Machine-learning estimates, not calculations

Within ML-HSE06, Ti on the Ga site adjacent to Ti on the Ga site (Ti_{Ga}–Ti_{Ga}) in monoclinic gallia is found to have an E_bind (energy cost of separating the pair) for Fermi level in the middle of the gap of -0.31 eV.
Within surrogate HSE06, Zr on the W site adjacent to O on the Se site (Zr_{W}–O_{Se}) in 2H-tungsten(IV) selenide is found to have an E_bind (energy cost of separating the pair) for neutral pair from neutral constituents of 0.62 eV.
Within ML-predicted HSE06, Nb on the Ge site adjacent to Al on the Ge site (Nb_{Ge}–Al_{Ge}) in hexagonal germanium oxide is found to have an E_bind (energy cost of separating the pair) for Al_{Ge}[-] + Nb_{Ge}[+] → (Al_{Ge}–Nb_{Ge})[0] of 0.94 eV.
An interstitial Be atom adjacent to Ta on the Ga site (Beᵢ–Ta_{Ga}) in α-gallium mononitride was studied in ML-estimated HSE06, where its E_bind (energy cost of separating the pair) for Ta_{Ga}[0] + Beᵢ[2+] + e⁻ → (Ta_{Ga}–Beᵢ)[+] equals 0.79 eV.
Na on the Hf site adjacent to Mg on the Hf site (Na_{Hf}–Mg_{Hf}) in polar orthorhombic hafnium dioxide (Pca2₁) was studied in surrogate HSE06, where its E_bind (energy cost of separating the pair) for neutral pair from neutral constituents equals 1.44 eV.
Within ML-estimated HSE06, an interstitial C atom adjacent to Ag on the Zr site (Cᵢ–Ag_{Zr}) in monoclinic zirconium oxide (P2₁/c) is found to have an E_bind (energy cost of separating the pair) for Ag_{Zr}[-] + Cᵢ[4+] → (Ag_{Zr}–Cᵢ)[3+] of 1.9 eV.
Within ML-HSE06, an interstitial K atom adjacent to a substitutional P dopant (Kᵢ–P_{Si}) in c-elemental silicon is found to have an E_bind (energy cost of separating the pair) for Fermi level in the middle of the gap of -0.44 eV.
Within surrogate HSE06, Sb on Al's site next to Zn on Al's site in α-Al2O3 (R-3c) is found to have an E_bind (energy cost of separating the pair) for neutral pair from neutral constituents of 4.08 eV.
An interstitial Cr atom adjacent to In on the Sc site (Crᵢ–In_{Sc}) in cubic scandium(III) oxide (Ia-3) was studied in ML-predicted HSE06, where its E_bind (energy cost of separating the pair) for Fermi level at the conduction band minimum equals 0.36 eV.
Sn on the C site adjacent to a Si-on-C antisite (Sn_{C}–Si_{C}) in 4H-carborundum was studied in ML-estimated HSE06, where its E_bind (energy cost of separating the pair) for Fermi level at the conduction band minimum equals -0.16 eV.
The O self-interstitial adjacent to As on the O site (Oᵢ–As_{O}) in alpha-quartz silicon(IV) oxide (P3₂21) was studied in estimated HSE06, where its E_bind (energy cost of separating the pair) for As_{O}[+] + Oᵢ[+] → (As_{O}–Oᵢ)[2+] equals 4.4 eV.
A substitutional Te dopant adjacent to a substitutional As dopant (Te_{Ge}–As_{Ge}) in germanium-I was studied in estimated HSE06, where its E_bind (energy cost of separating the pair) for As_{Ge}[+] + Te_{Ge}[2+] + e⁻ → (As_{Ge}–Te_{Ge})[2+] equals -0.25 eV.